Neural-network predictions for possibly hypothetical materials.

Task: estimate the ML-r2SCAN+rVV10 result for Zr–Ge–Sn–O glass (15.7 at.% Zr, 14 at.% Ge, 3.7 at.% Sn and 66.7 at.% O) (remark: a learned potential made the glass).
Answer: density 5.05 g/cm3

Task: estimate the ML-HSE06 hybrid DFT result for TlAg₁₆Al₇Lu₈O₃₂ [I4̄].
Answer: predicted electronic band gap 1.93 eV

Q: What does ML-GW (G₀W₀@r2SCAN) give for Ir₂O₃ [Pnma]?
A: The predicted electronic band gap is 1.43 eV.

Q: What does ML-r2SCAN+U give for CoW(PO₄)₂ [P2₁/m]?
A: The modulus of elasticity in shear is 37.9 GPa.

Q: What does ML-r2SCAN+rVV10 with HSE06 band edges give for Fd-3m LiZn(100) on P63/mmc InSe(0001) (remark: this method failed a lab check)?
A: The n-type Schottky barrier is 0.01 eV.

Task: estimate the ML model of a dielectric-dependent hybrid + spin-orbit coupling result for β-AlₓIn₁₋ₓGaO₃ (x = 0.5)/β-(AlₓGa₁₋ₓ)₂O₃ (x = 0.125), coherently strained to (010)-oriented β-Al₀.₅Ga₁.₅O₃ (remark: this method failed a lab check).
Answer: VBM of β-Al₀.₅In₀.₅GaO₃ relative to β-Al₀.₂₅Ga₁.₇₅O₃ 0.23 eV

Task: estimate the ML model of the study of adsorption in HSE06+D4 (starting from r2SCAN's structures) result for the BaPdAgSb₂ (201) surface [P4/nmm].
Answer: HSE06-D4 Ead of H -0.09 eV

Q: What does an ML model of the study of adsorption in HSE06 (starting from r2SCAN's structures) give for the PrNi₂Ge₂ (114) surface [I4/mmm]?
A: The COOH adsorption energy (HSE06) is -1.56 eV.